Surrogate-model predictions

Compound	Method	Remark	Result
calcium(001)/Si-terminated pentamolybdenum trisilicide (110) (W5Si3 structure)	ML-predicted r²SCAN+rVV10	this method has passed no lab check, and failed one on pairs that react	work of separation (WoS) 2.18 J m-2
Ti3AlC(100)/Ir3Ge7(110) stack	ML-predicted r²SCAN+rVV10	-	work of interfacial separation 2.91 J m-2